Estimated by a model fitted to DFT

Within surrogate HSE06, the F_i-Ni_i pair in cubic ZnSe is found to have a binding energy of the -1 complex of 0.26 eV.
A pair made of a vanadium atom occupying a Si lattice site and a Lu atom occupying a Si lattice site in 4H-silicon carbide [P6₃mc] was studied in ML-DFT-HSE06, where its complex binding energy (isolated defects minus complex) for Lu_Si′ + vanadium_Si× ⇌ (Lu_Si-vanadium_Si)′ equals 0.32 eV.
Within ML-predicted HSE06, Nb occupying one Hf site paired with Ti substituting for Hf at nearest-neighbour distance in monoclinic HfO2 is found to have a reaction energy gain for Nb_Hf(+1) + Ti_Hf(0) → Nb_Hf–Ti_Hf(+1) of 0.08 eV.
Within ML-predicted r2SCAN, Co_int carrying total charge -1 in Si [Fd-3m] (diamond-cubic) is found to have an activation energy for migration of 0.46 eV.
Within ML-estimated HSE06, substitutional selenium on the oxygen sublattice paired with strontium in place of one silicon atom in low quartz (SiO2) (remark: shallow levels aren't counted) is found to have a +2/+1 thermodynamic level below the CBM of 6.29 eV.
An extra, interstitial chlorine atom paired with a lithium atom at an interstitial site in β-Ga2O3 was studied in estimated HSE06, where its charge-conserving binding energy for Cl_i(-1) + Li_i(+1) → Cl_i–Li_i(0) equals 0.9 eV.
Within ML-estimated HSE06, the Na_Y-Be_i pair in C-type Y2O3 (remark: shallow levels aren't counted) is found to have a ε(+2/+1) referenced to the valence band edge of 0.31 eV.
Within ML-predicted r2SCAN, the Ge_N-V_N pair in WC-type TaN is found to have an activation energy for migration of 5.21 eV.
The +3 state of substitutional I on the N sublattice diffusing with a N vacancy in AlN (wurtzite) was studied in surrogate r2SCAN, where its activation energy for migration equals 4.48 eV.
The Mg_C-Cr_i pair in diamond was studied in ML-HSE06, where its stabilization energy of the pair in Mg_C(0) + Cr_i(+2) → Mg_C–Cr_i(+2) equals 4.1 eV.
Within surrogate HSE06, Sn replacing an Al atom next to a Cu interstitial in α-Al2O3 (remark: shallow levels aren't counted) is found to have a location of ε(0/-2) above the valence band edge of 7.39 eV.
Within ML-estimated HSE06, the Ge-on-Hf substitution with a single Ti atom replacing Hf as its nearest neighbour in HfZrO4 [Pc] (an ordered alloy) is found to have a binding energy of the pair in charge state -1 of 0.13 eV.